Estimates, from a fitted model

The tabulated ML-estimated atomic volume of KH₄C₆OF is 11.33 Å³. The tabulated ML-estimated lattice thermal conductivity κ_L of ScVCo₂Sb₂ is 1.5 W/(m K). The tabulated ML-estimated Debye temperature Θ_D of LaCo₂B₂C is 410 K. The tabulated ML-estimated thermal conductivity of As₂Se₂.₉₇S₀.₀₃ is 1.17 W/(m K). The tabulated ML-estimated effective mass of Na0.2Ag1.8Te is 0.123 m_e. The tabulated ML-estimated lattice constant a of KBa₃Mn₂O₉ [P6₃/mmc] is 5.673 Å. The tabulated ML-estimated hardness of Cu1.773Ag0.197Zn0.98Ge0.09Si0.93Se4 is 1.96 GPa. The tabulated ML-estimated band gap of Na₂Ce(PO₄)₂ (space group P2₁/c) is 2.64 eV.